Ta4Nb7Ir8Au14 (space group Fm-3m) by ML-r²SCAN → real part of the dielectric function at 633 nm 3
YScCu₂Al (space group #119) by ML-r²SCAN → estimated band gap with SOC 0.0 eV
Sc₄Al₅Cu₁₅Ir (space group #12) by ML-r²SCAN → vibrational Helmholtz energy A_vib at 200 K 14 meV/atom
ThRu₃ (space group #194) by ML-r²SCAN → degree of spin polarisation at the Fermi energy -17 %